# Output of a DFT surrogate

crystal; space group; functional; bulk modulus [GPa]
Rh2Y; P6_3/mmc; ML-DFT (r2SCAN); 165
GaNTaTi; P-6m2; ML-DFT (r2SCAN); 196